Learned estimates of DFT results for possibly hypothetical materials (not first-principles results).

Compound, Theory, Remark, Work of separation [J/m²]
bcc Na (110) deposited on cubic AlP (110), ML-r2SCAN+rVV10, this method failed a lab check, 0.9
Fm-3m YN(100) on Fm-3m PbSe(110), ML-r2SCAN+rVV10, this method failed a lab check, 0.7
"monoclinic NbAs2 (001) deposited on orthorhombic MgTe2O5 (010), coincidence cell 2", ML-r2SCAN+rVV10, this method failed a lab check, 2.1
P6/mmm NbAu2(10-10) on R-3c LaAlO3(0001), ML-r2SCAN+rVV10, this method failed a lab check, 2.1